At room temperature the ML-estimated Youngs modulus of V₂SiS is approximately 213 GPa.

At room temperature the ML-estimated Youngs modulus of Pt₀.₈₅Rh₀.₁₅ [#225] is approximately 178 GPa.